This document contains no calculations or measurements, only machine-learned estimates of what each named method would give. Some random noise has been added.

For the first-neighbour pair formed by Re on the Si sublattice and As occupying one C site in 4H-SiC (remark: all defects neutral), ML-estimated HSE06 gives the binding energy as 3.4 eV.
This section concerns the Al(111)-on-B-ended HfB2(0001) (aluminium diboride structure) interface carrying an amount of S equivalent to 0.56 ML (remark: not checked against measurements), whose relaxed separation energy per unit area in ML-estimated r2SCAN is 1.2 J/m2.
With the ML-estimated r2SCAN functional, the segregation energy per atom (most stable interface position minus a position inside the semiconductor) for the B-on-Si substitution at the interface between Cr3Si and SiGe(001) (remark: an idealized interface) works out to about -1.4 eV.
The ML-estimated HSE06 value of the trapping energy (energy released when the neutral cluster binds one more neutral interstitial) for the Al interstitial held at the vacancy-dopant cluster ZnV in germanium is about 4.3 eV.
The ML-estimated HSE06 number for the neutral complex binding energy of monolayer MoTe2 containing an added Nb atom on top of the layer and the Ta adatom as nearest neighbours is 0.38 eV.
Here the segregation energy (final minus initial energy as the dopant leaves the semiconductor interior for the best interface site) for an interstitial Mo atom where Be (hcp) meets Ge(110) (remark: an idealized interface) is given by ML-estimated r2SCAN as about -3.0 eV.
Within ML-estimated HSE06, the neutral-pair binding energy (positive when the pair is more stable than its separate neutral parts) for the nearest-neighbour pair of interstitial Zr and Hf substituting for Ge in SiGe, ordered as zinc blende (the real alloy is random) comes to about 1.5 eV.
